# ML estimates for possibly hypothetical materials

When the (100) surface of CaAu2Sb2 (space group P21/m) is calculated with ML-r²SCAN+rVV10, the workfunction is 4.26 eV.